Neural-network predictions (not calculations)

Calculations on amorphous Si14Ga14Se72 with ML-r²SCAN+D3 (remark: a learned potential made the glass) yield a predicted gap without tail states of 1.6 eV.
With ML-hybrid DFT (HSE06), we obtain for amorphous Mg0.78Ta0.16Si0.06O1.3 (remark: a learned potential made the glass) a predicted gap with tail states of 4.9 eV.
With ML-DFT (r2SCAN), we obtain for amorphous Al0.55Si0.31La0.14O1.66 (remark: a learned potential made the glass) a predicted gap with tail states of 4.3 eV.
With ML-hybrid DFT (HSE06), we obtain for amorphous Si0.56Al0.41Mg0.03O1.77 (remark: a learned potential made the glass) a predicted gap with tail states of 5.7 eV.
With ML-hybrid DFT (HSE06), we obtain for amorphous aluminum silicon oxynitride (Al0.7Si0.3O1.12N0.354) (remark: a learned potential made the glass) a predicted gap with tail states of 4.3 eV.
Calculations on amorphous Se0.44Te0.31Sb0.19Si0.06 with ML-r²SCAN+D3 (remark: a learned potential made the glass) yield a predicted gap without tail states of 1.2 eV.
With ML-r²SCAN+D3, we obtain for amorphous Se0.73Si0.14Te0.13 (remark: a learned potential made the glass) a predicted gap without tail states of 1.6 eV.
With ML-DFT (r2SCAN), we obtain for amorphous Al0.44Si0.37Ta0.19O1.88 (remark: a learned potential made the glass) a predicted gap with tail states of 3.8 eV.